Estimates, from a fitted model

ML-estimated incompressibility [GPa]:
Mg2AlN | 75
Ag2Co(VO4)2 (space group P-1) | 81
Er2Ge4CN6 | 120
CaGeO2 | 66
Sm0.61Y0.39O | 122
MoC | 351
MnPdSi | 120
K3Sc2Ni3I15 | 14.2
Al3TcO8 | 156
Nb0.765B1.94Rh0.06 | 270
Hf0.92Se0.96Te0.04 | 126
Ag0.11Te0.89 | 30.3
LuNi (space group Pm-3m) | 98
Ti5As3 | 133
CuPtP2 | 154
CaPbO3 | 130
Ce5Re3C8 | 147
AuAl0.9Ga0.1O2 (space group P63/mmc) | 201
CeSeS2O | 44.1
RbSc(SiO3)2 | 90
LiSmCoWO6 (space group P21) | 138
Sr2Hg | 22.2
As2In3Sb | 55
CoP2O4 | 56